formula & space group & method & remark & maximum zone-center phonon frequency (no LO-TO splitting) [1/cm] \\
\hline
SrGd6FePt3O21 & P21/m & ML-r2SCAN+U & without LO-TO splitting & 719 \\
Co2MgF8 & P21/c & ML-r²SCAN & without LO-TO splitting & 651 \\
MnFe3In3GaO12 & Cmcm & ML-r2SCAN+U & without LO-TO splitting & 714 \\
Zr$_{2}$O$_{2}$(TeO$_{3}$) & No. 56 & ML-r2SCAN+U & without LO-TO splitting & 793 \\